| compound | symmetry | functional | G-modulus [GPa] |
|---|---|---|---|
| W5Ag | C2/m | ML-r²SCAN | 112 |
| ScAgSiSeAs2 | Cmcm | ML-r²SCAN | 27.9 |
| NiCo2Y4C5 | C2/m | ML-r²SCAN | 56 |
| NbZr7C8 | Fm-3m | ML-r²SCAN | 185 |